Machine-learning estimates, not calculations

- F-43m CdSe(111)A/Fm-3m Li$_2$O(111) interface: ML-predicted r2SCAN+rVV10 work of separation 0.38 J/m²
- P6$_3$/mcm Zr$_5$Si$_3$(10-10)/P6$_3$/mmc AlTi$_4$N$_3$(0001) interface: ML-predicted r2SCAN+rVV10 work of separation 4.48 J/m²
- Cmcm TiSi$_2$(001)/P-4m2 Si$_3$Ge(210) [diamond structure (310)] interface: ML-predicted r2SCAN+rVV10 (remark: this method failed a lab check: work of separation) work of separation 1.96 J/m²
- I-42m Ag$_2$BaGeS$_4$(001)/I4$_1$/a HfGeO$_4$(001) interface: ML-predicted r2SCAN+rVV10 work of separation 0.5 J/m²